# Properties predicted by machine learning for possibly hypothetical materials (not calculations)

Crystal; Symmetry; Method; Result
Sc6TeAl3; P21/m; ML-r2SCAN; mean sound speed 3.60 km/s
NdYSc2O6; P21/m; ML-r2SCAN; volume 12.5 Å³ per atom